Compound	Space group	Method	γ$_{surf}$ [J/m^2]
(001) TiMnCo$_2$Sb$_2$ surface	I$\bar{4}$2d, #122	ML-r²SCAN	1.54
(0001) CuMgAl$_4$ surface	P6/mmm, #191	ML-r²SCAN	0.89
(100) CdIn$_2$O$_4$ surface	Fd$\bar{3}$m, #227	ML-r²SCAN	1.20
(110) KCaCl$_3$ surface	Pm$\bar{3}$m, #221	ML-r²SCAN	0.26